# Estimates from a network trained on simulations for real and hypothetical materials

amorphous 60SiO₂-40ZrO₂ (mol%)
functional: ML-r2SCAN+rVV10
remark: a learned potential made the glass
elastic modulus: 78 GPa

Sr5Gd3Bi3As4 [Pmc21]
functional: ML-r2SCAN+rVV10
estimated band gap: 0.00 eV

Ba₄Si₃O₁₀ [Fmm2, orthorhombic], point defect Al_Si
functional: ML-r2SCAN with HSE06 band edges
remark: further charges may be stable
(+1/0) thermodynamic transition level above the valence band edge: 0.53 eV

ScSe₂ [C2/m, monoclinic], point defect Sn_Se, under the most favorable growth conditions for the defect
functional: ML-r2SCAN with HSE06 band edges
remark: further charges may be stable
midgap formation energy: 2.77 eV

FrHg2AlSe4 [I-42m]
functional: ML-r2SCAN and r2SCAN+rVV10
high-frequency dielectric constant ε∞: 6.63

Hf2ZrGe2 [P4/mbm], (310) surface
functional: ML-r²SCAN
E_surf: 1.98 J m⁻²

Zn(0001) on MgCO3(10−14) (calcite structure)
functional: ML-r2SCAN+rVV10
remark: this method failed a lab check
reversible work per unit area to separate the interface into two free surfaces: 0.36 J m⁻²

amorphous As₁₉Al₁₄Ag₄₀Se₂₇
functional: ML-r2SCAN+rVV10
remark: a learned potential made the glass
formation energy per atom (E_form): -0.20 eV atom⁻¹

rock-salt NbN (100) deposited on cubic LaAlO₃ (110)
functional: ML-r2SCAN+rVV10 with HSE06 band edges
remark: this method failed a lab check
Schottky barrier Φn: 0.58 eV

Cu₂GeTe₃ (010) on a BeSe (110) substrate, coincidence cell 2
functional: ML-r2SCAN+rVV10
remark: this method failed a lab check
work per unit area to separate the interface into two free surfaces: 0.17 J m⁻²

ZnO (112̄0) on top of NdBO₃ (011)
functional: ML-r2SCAN+rVV10 with HSE06 band edges
remark: 4f levels left out
hole barrier from the film into the substrate: 0.63 eV

amorphous 67.7GeO₂-28.1SrO-4.2Y₂O₃ (mol%)
functional: ML-r²SCAN
remark: a learned potential made the glass
formation energy per atom (ΔEf): -2.51 eV atom⁻¹

PrH₂ (111) deposited on SnF₄ (001)
functional: ML-r2SCAN+rVV10 with HSE06 band edges
remark: this method failed a lab check; 4f levels left out
Schottky barrier Φn: -0.06 eV

SrCaCoN₂ [C2/m, monoclinic], at 300 kelvin
functional: ML-r²SCAN
lattice thermal conductivity without isotope scattering: 6.0 W/(m·K)

Np8CuAg3S16 [Fd-3m]
functional: ML-HSE
estimated band gap: 0.67 eV

Ba₄Cu₅Ag₆Sb₅O₂₀ [P2/m, monoclinic]
functional: ML-r²SCAN
bulk modulus K: 91 GPa